Neural-network predictions for materials that may not exist (not calculations):

When NbTlSi3Se4O6 (space group No. 143) is calculated with ML-r²SCANh, the high-frequency relative permittivity is 4.19. We ran ML-HSE on Rb3CoF6 (space group No. 12) and found that its high-frequency relative permittivity is 2.15. We ran ML-r²SCAN on B1 KF and found that its high-frequency relative permittivity is 1.92. We ran ML-r²SCAN on Ga26PbGeAs26 (space group No. 160) and found that its high-frequency relative permittivity is 12.9. When TlInTe2 (space group No. 140) is calculated with ML-HSE, the high-frequency relative permittivity is 10.6. When Rb2Ca3Mg2AlBiSb4 (space group No. 99) is calculated with ML-r²SCAN and HSE06, the high-frequency relative permittivity is 7.91. When CaHgTe2 (space group No. 227) is calculated with ML-r²SCAN, the r2SCAN-calculated ε_inf is 10.3. When KRbBa2O3 (space group No. 107) is calculated with ML-r²SCAN, the r2SCAN-calculated ε_inf is 3.37. When CaLu2Te3S (space group Cm) is calculated with ML-r²SCAN, the r2SCAN-calculated ε_inf is 7.22. We ran ML-r²SCAN on Ac6LaMg6I6N9 (space group No. 14) and found that its high-frequency relative permittivity is 5.84. We ran ML-r²SCAN on CoSi3P3 (space group No. 8) and found that its high-frequency relative permittivity is 16.3. When Rb3Tl7Re6W2O36 (space group No. 82) is calculated with ML-HSE06, on the structure from r²SCAN, the electronic contribution to the relative permittivity at the HSE06 level is 3.45.